Learned estimates of DFT results for real and hypothetical materials.

Calculations on triclinic RaZnCr4Cd2O16 (space group No. 2) (T/K = 300) with ML-r2SCAN meta-GGA yield a phonon thermal conductivity of the isotopically pure crystal of 1.10 W/m·K.
Calculations on Ag5Y4Si4O16F (space group I-4) (at 300 K) with ML-r2SCAN meta-GGA yield a phonon thermal conductivity of the isotopically pure crystal of 1.40 W/m·K.
Calculations on rhombohedral Cd3CaZn2W2O12 (space group No. 160) (T/K = 300) with ML-r2SCAN meta-GGA yield a phonon thermal conductivity of the isotopically pure crystal of 2.03 W/m·K.
With ML-r2SCAN meta-GGA, we obtain for rhombohedral Cu2O3 (space group No. 167) (T/K = 300) a phonon thermal conductivity of the isotopically pure crystal of 28.4 W/m·K.
With ML-r2SCAN meta-GGA, we obtain for orthorhombic BaZn2(BO3)2 (space group No. 19) an average lattice thermal conductivity κ_L at 300 K without isotope scattering (Boltzmann transport equation, r2SCAN) of 1.03 W/m·K.
Calculations on rhombohedral Ag3Bi3TiS8 (space group No. 166) with ML-r2SCAN meta-GGA yield an average lattice thermal conductivity κ_L at 300 K without isotope scattering (Boltzmann transport equation, r2SCAN) of 0.71 W/m·K.
With ML-r2SCAN meta-GGA, we obtain for Ti2Po7Te7Se12 (space group P3m1) an average lattice thermal conductivity κ_L at 300 K without isotope scattering (Boltzmann transport equation, r2SCAN) of 1.22 W/m·K.
Calculations on Y3MoN5 (space group P4/nmm) (at 300 K) with ML-r2SCAN meta-GGA yield a phonon thermal conductivity of the isotopically pure crystal of 4.9 W/m·K.